## Mg2FeDy3O8 (R-3m, No. 166)
ML-r²SCAN+U results
electron effective mass for density of states calculations: 18.6 m_e

## Lu5Y5Pt8Cu2Sn2Sb8 (I-4, No. 82)
ML-DFT (r2SCAN) results
combined IR intensity of all vibrational modes: 2676 km/mol

## YTiN2 (P4/n, No. 85)
ML-DFT (r2SCAN) results
daylight transmission at 10 nm thickness: 67.3 %

## ZrPd2Ga (Cmcm, No. 63)
ML-DFT (r2SCAN) results
imaginary part of the interband dielectric function at 1.25 eV: 23.4

## AgNbOF4 (P21/c, No. 14)
ML-r²SCAN shifted to the HSE06 gap results
theoretical maximum power conversion efficiency of a 0.5 μm thick solar cell from direct absorption: 0.0 %

## LaYFe2O6 (Pna21, No. 33)
ML-r²SCAN+U results
predicted smallest valence-to-conduction band separation at the same k-point: 2.63 eV

## NiClCo3 (Cm, No. 8)
ML-hybrid DFT (HSE06) results
predicted smallest valence-to-conduction band separation at the same k-point: 0.92 eV

## TiAsO5 (P212121)
ML-hybrid DFT (HSE06) results
predicted smallest valence-to-conduction band separation at the same k-point: 3.14 eV

## NaOH (P21/c, No. 14)
ML-r²SCAN shifted to the HSE06 gap results
predicted optical absorption onset relative to E_g: 0.047 eV

## CaIr2AlGe (P4/nmm)
ML-DFT (r2SCAN) results
universal anisotropy index A^U: 0.143

## BaAl2Se4 (P4/nbm)
ML-hybrid DFT (HSE06) results
predicted energy gap including spin-orbit interaction: 3.63 eV

## interface of In0.6875Ga0.3125As with GaAs0.4375Sb0.5625 (substrate: In0.8125Al0.1875As(001))
ML-HSE06 + spin-orbit coupling results
predicted bandgap of GaAs0.4375Sb0.5625: 0.492 eV

## ZrNiGe (Pnma)
ML-DFT (r2SCAN) results
bulk-to-shear modulus ratio: 1.77

## Ba12Sc9Ag4SnAu14 (R-3m)
ML-DFT (r2SCAN) results
resistivity–mean free path product along the best axis: 33.3 ×10⁻¹⁶ Ω m²

## YNi4Pt8 (Pmn21)
ML-DFT (r2SCAN) results
mean ε2 over 800–2500 nm (interband only, no Drude term): 63.8

## melt-quenched amorphous silicon aluminum oxynitride (Si0.63Al0.37O0.851N0.642)
ML-r²SCAN+rVV10 results
remark: a learned potential made the glass
bond length averaged over all bonds: 1.746 angstrom